{"compound": "NiSi₂ (110) [Fm3̄m]/Ga₂AsP (001) [P4̄m2] [zincblende (100)] Schottky contact", "method": "ML-r2SCAN+rVV10 with HSE06 band edges", "remark": "this method failed a lab check", "ΦBp [eV]": 0.66}
{"compound": "Mg (101̄1) [P6₃/mmc]/Sb₂Te₂Se (0001) [R3̄m] Schottky contact", "method": "ML-r2SCAN+rVV10 with HSE06 band edges", "remark": "this method failed a lab check", "ΦBp [eV]": 0.52}
{"compound": "TiSe (101̄0) [P6₃/mmc]/MgSb₂O₆ (101) [P4₂/mnm] Schottky contact, fit 3", "method": "ML-r2SCAN+rVV10 with HSE06 band edges", "remark": "this method failed a lab check", "ΦBp [eV]": 3.27}
{"compound": "RuAl (110) [Pm3̄m]/CuBSe₂ (110) [I4̄2d] Schottky contact", "method": "ML-r2SCAN+rVV10 with HSE06 band edges", "remark": "this method failed a lab check", "ΦBp [eV]": 0.93}
{"compound": "Fm-3m Cu(111) on F-43m CdS(110)", "method": "ML-r2SCAN+rVV10 with HSE06 band edges", "remark": "this method failed a lab check", "ΦBp [eV]": 1.99}
{"compound": "Ti₃InN (110) [Pm3̄m]/P (010) [Cmce] Schottky contact", "method": "ML-r2SCAN+rVV10 with HSE06 band edges", "remark": "this method failed a lab check", "ΦBp [eV]": 0.07}
{"compound": "RhTe (101̄0) [P6₃/mmc]/CaZrO₃ (100) [Pnma] Schottky contact", "method": "ML-r2SCAN+rVV10 with HSE06 band edges", "remark": "this method failed a lab check", "ΦBp [eV]": 2.94}
{"compound": "WN (0001) [P6̄m2]/Zn₂V₂O₇ (110) [C2/m] Schottky contact", "method": "ML-r2SCAN+rVV10 with HSE06 band edges", "remark": "this method failed a lab check", "ΦBp [eV]": 3.02}
{"compound": "Ti (101̄0) [P6₃/mmc]/4H SiC (0001)A Schottky contact", "method": "ML-r2SCAN+rVV10 with HSE06 band edges", "remark": "this method failed a lab check", "ΦBp [eV]": 1.81}
{"compound": "LaSe (100) [Fm3̄m]/ZnS (110) [F4̄3m] Schottky contact", "method": "ML-r2SCAN+rVV10 with HSE06 band edges", "remark": "this method failed a lab check", "ΦBp [eV]": 2.55}
{"compound": "ThN (100) [Fm3̄m]/AlP (111)A [F4̄3m] Schottky contact", "method": "ML-r2SCAN+rVV10 with HSE06 band edges", "remark": "this method failed a lab check", "ΦBp [eV]": 1.83}
{"compound": "Fm-3m Au(111) on F-43m InAs(110)", "method": "ML-r2SCAN+rVV10 with HSE06 band edges", "remark": "this method failed a lab check", "ΦBp [eV]": 0.53}
{"compound": "RuB₂ (110) [Pmmn]/FeP₂ (101) [Pnnm] Schottky contact", "method": "ML-r2SCAN+rVV10 with HSE06 band edges", "remark": "this method failed a lab check", "ΦBp [eV]": 0.93}
{"compound": "Al (110) [Fm3̄m]/Cu₂O (110) [Pn3̄m] Schottky contact", "method": "ML-r2SCAN+rVV10 with HSE06 band edges", "remark": "this method failed a lab check", "ΦBp [eV]": 1.23}
{"compound": "Sb (0001) [R3̄m]/TiP₂S₆ (100) [Fdd2] Schottky contact", "method": "ML-r2SCAN+rVV10 with HSE06 band edges", "remark": "this method failed a lab check", "ΦBp [eV]": 1.97}
{"compound": "Zr (0001) [P6₃/mmc]/BeO (0001)A [P6₃mc] Schottky contact", "method": "ML-r2SCAN+rVV10 with HSE06 band edges", "remark": "this method failed a lab check", "ΦBp [eV]": 5.13}
{"compound": "Al (110) [Fm3̄m]/CaMg₂Bi₂ (0001) [P3̄m1] Schottky contact", "method": "ML-r2SCAN+rVV10 with HSE06 band edges", "remark": "this method failed a lab check", "ΦBp [eV]": -0.17}
{"compound": "Pm-3m Ti3AlC(110) on Fm-3m CaF2(111)", "method": "ML-r2SCAN+rVV10 with HSE06 band edges", "remark": "this method failed a lab check", "ΦBp [eV]": 7.55}
{"compound": "HfSiS (001) [P4/nmm]/La₃TaO₇ (001) [Cmcm] Schottky contact", "method": "ML-r2SCAN+rVV10 with HSE06 band edges", "remark": "this method failed a lab check", "ΦBp [eV]": 2.35}
{"compound": "I41/amd Sn(100) on P-3m1 ThCu2P2(0001)", "method": "ML-r2SCAN+rVV10 with HSE06 band edges", "remark": "this method failed a lab check", "ΦBp [eV]": 0.34}
{"compound": "ScNi₂ (100) [Fd3̄m]/CdUO₄ (010) [Cmmm] Schottky contact", "method": "ML-r2SCAN+rVV10 with HSE06 band edges", "remark": "this method failed a lab check", "ΦBp [eV]": 2.81}
{"compound": "NiS (101̄1) [R3m]/YOF (0001) [R3̄m] Schottky contact", "method": "ML-r2SCAN+rVV10 with HSE06 band edges", "remark": "this method failed a lab check", "ΦBp [eV]": 2.59}
{"compound": "LaMg (100) [Pm3̄m]/CaCO₃ (101̄4) [R3̄c] Schottky contact", "method": "ML-r2SCAN+rVV10 with HSE06 band edges", "remark": "this method failed a lab check", "ΦBp [eV]": 5.67}
{"compound": "Co (100) [Fm3̄m]/SiC (110) [F4̄3m] Schottky contact", "method": "ML-r2SCAN+rVV10 with HSE06 band edges", "remark": "this method failed a lab check", "ΦBp [eV]": 1.53}
{"compound": "PrHg (100) [Pm3̄m]/Ba₂PdF₆ (100) [Cmce] Schottky contact", "method": "ML-r2SCAN+rVV10 with HSE06 band edges", "remark": "this method failed a lab check; 4f levels left out", "ΦBp [eV]": 3.34}
{"compound": "In (101) [I4/mmm]/InP (110) [F4̄3m] Schottky contact", "method": "ML-r2SCAN+rVV10 with HSE06 band edges", "remark": "this method failed a lab check", "ΦBp [eV]": 0.93}
{"compound": "Mo (110) [Im3̄m]/SrH₂ (100) [Pnma] Schottky contact", "method": "ML-r2SCAN+rVV10 with HSE06 band edges", "remark": "this method failed a lab check", "ΦBp [eV]": 3.07}
{"compound": "PtIn₂ (110) [Fm3̄m]/GeO₂ (100) [P4₂/mnm] Schottky contact, fit 2", "method": "ML-r2SCAN+rVV10 with HSE06 band edges", "remark": "this method failed a lab check", "ΦBp [eV]": 3.71}
{"compound": "Fm-3m ZrN(100) on P31c Ge3N4(10-10)", "method": "ML-r2SCAN+rVV10 with HSE06 band edges", "remark": "this method failed a lab check", "ΦBp [eV]": 2.48}
{"compound": "Pm-3m ScAl3(110) on R-3 La4Ti3O12(10-14)", "method": "ML-r2SCAN+rVV10 with HSE06 band edges", "remark": "this method failed a lab check", "ΦBp [eV]": 3.90}
{"compound": "Fm-3m HfN(100) on P-4m2 InGaSb2(100) [zincblende (110)]", "method": "ML-r2SCAN+rVV10 with HSE06 band edges", "remark": "this method failed a lab check", "ΦBp [eV]": -0.05}
{"compound": "LuPd (111) [Pm3̄m]/Cu₂SiS₃ (010) [Cc] Schottky contact", "method": "ML-r2SCAN+rVV10 with HSE06 band edges", "remark": "this method failed a lab check", "ΦBp [eV]": 1.29}